A fitted model's guesses (not calculations).

When Ir with Zr in solid solution (550 K) is calculated with ML-DFT (r2SCAN), the ΔG_seg at grain boundaries is -0.78 eV.
When the (001) surface of TiNiPdPt (space group I-4m2) is calculated with ML-DFT (r2SCAN), the surface energy γ is 2.24 J/m².
We ran ML-GW (G0W0 from r²SCAN) on NdVO4 (neodymium vanadate) (space group P-421m) (remark: 4f levels left out) and found that its predicted E_gap is 5.22 eV.
We ran ML-r²SCAN with hybrid band edges on the Hf0.8Sr0.2O1.8/Si insulator-semiconductor interface (remark: a learned potential made the glass; this method failed a lab check) and found that its conduction band offset Ec(Hf0.8Sr0.2O1.8) − Ec(Si) is 1.63 eV.
We ran ML-DFT (r2SCAN) on the (001) surface of CuAgHgTeI2 (space group P2/c) and found that its ionization energy is 5.45 eV.
When cubic Si (110) with a hexagonal CaAgAs (10-10) overlayer, coincidence cell 3 is calculated with ML-r²SCAN+rVV10 with HSE06 band edges, the valence band offset Ev(CaAgAs) − Ev(Si) is 0.67 eV.
When the interface between Ru (0001) and Sr2TiO4 (001) is calculated with ML-r²SCAN+rVV10 (remark: this method failed a lab check), the W_sep is 1.03 J/m².
We ran ML-r²SCAN+rVV10 on amorphous Pb77Hf14Si9 oxide (remark: a learned potential made the glass) and found that its density is 8.01 g cm⁻³.
When the (111) surface of NaCaRhH6 (space group F-43m) (from the bulk band edges) is calculated with ML-DFT (r2SCAN), the ionization energy is 5.19 eV.
We ran ML-r²SCAN+rVV10 on the YCuH2Se6 bilayer (remark: this method failed a lab check) and found that its work of separation W_sep is 0.297 J/m².
We ran ML-DFT (r2SCAN) on BaRe3OsGe2 (space group P1) and found that its formation energy from the elements is -0.12 eV/atom.
When silicon titanium tantalum oxide glass (Si0.45Ti0.3Ta0.25O2.125) is calculated with ML-hybrid DFT (HSE06) (remark: a learned potential made the glass), the predicted electronic band gap taking tail states into account is 4.59 eV.